# A fitted model's guesses

a-Sn0.7In0.15Al0.15O1.85 by ML-r²SCAN+rVV10 (remark: a learned potential made the glass) -> per-atom formation energy -1.9 eV per atom
Co0.37Fe0.34B0.29 metallic glass by ML-DFT-r2SCAN (remark: a learned potential made the glass) -> per-atom formation energy 0.0 eV per atom
Fe0.62P0.14W0.13Ta0.11 metallic glass by ML-DFT-r2SCAN (remark: a learned potential made the glass) -> per-atom formation energy 0.0 eV per atom
a-Sn0.53Si0.29Zn0.12In0.06O1.85 by ML-r²SCAN+rVV10 (remark: a learned potential made the glass) -> per-atom formation energy -2.1 eV per atom
a-Ba0.52La0.41Si0.07O1.27 by ML-r²SCAN+rVV10 (remark: a learned potential made the glass) -> per-atom formation energy -3.3 eV per atom
a-In0.49Zn0.35Sn0.16Ox by ML-r²SCAN+rVV10 (remark: a learned potential made the glass) -> per-atom formation energy -1.7 eV per atom
a-Zn0.66Ge0.27In0.07O1.31 by ML-r²SCAN+rVV10 (remark: a learned potential made the glass) -> per-atom formation energy -1.6 eV per atom
amorphous Zr65Si35 oxide by ML-r²SCAN+rVV10 (remark: a learned potential made the glass) -> per-atom formation energy -3.4 eV per atom